Rough figures, taken from calculations and perturbed at random

At the approximate DFT-HSE06 level, the aluminum-fluorine pair (Al_{Si}–Fᵢ) in quartz (SiO₂) (space group #154) (remark: Al_Si–F_i can rearrange into a lower defect; F_i can rearrange into a lower defect) shows a binding energy (positive if they attract) (Al_Si(-1) + F_i(-1) → Al_Si–F_i(-2)) of -0.92 eV.

According to approximate DFT-r2SCAN, Mn migration by the interstitial mechanism in GaSb (space group F-43m) (zinc-blende, charge +2, unpaired electrons: 5) has a migration barrier (in all three dimensions) of 0.16 eV.

At the approximate DFT-HSE06 level, the carbon-carbon pair (CO–CO) in α-Al₂O₃ (remark: a level of C_O–C_O may be missing) shows a binding energy (positive if they attract) (Fermi level at mid-gap) of 2.93 eV.

According to approximate DFT-HSE06, the vacancy-hydrogen pair (V_{Be}–Hᵢ) in alpha-BeO has a transition level below conduction band (0/-1) of 8.41 eV.

At the approximate DFT-HSE06 level, the yttrium-lithium pair (Y_{Hf}–Liᵢ) in baddeleyite-type HfO₂ shows a transition level below conduction band (+1/0) of 5.4 eV.

At the approximate DFT-HSE06 level, Na on Sn's site next to Y on Sn's site in α-SnO (space group P4/nmm) shows a binding energy (positive if they attract) (Na_Sn(-1) + Y_Sn(+1) → Na_Sn–Y_Sn(0)) of 0.39 eV.

At the approximate DFT-HSE06 level, the zirconium-hydrogen pair (Zr_{Al}–Hᵢ) in 2H-AlN shows a binding energy (positive if they attract) (Zr_Al(+1) + H_i(+1) → Zr_Al–H_i(+2)) of -0.5 eV.

According to approximate DFT-r2SCAN, diffusion of interstitial chlorine in tetragonal ZrO₂ (q=+1) (remark: r2SCAN's barrier changed by -1.27 eV from the smaller supercell to the larger, so it may not be converged in the cell's size; With this defect the whole of the smaller supercell can distort from the tetragonal structure, and fall in r2SCAN by 1.2 eV) has a migration barrier (within the (0 0 1) plane) of 0.86 eV.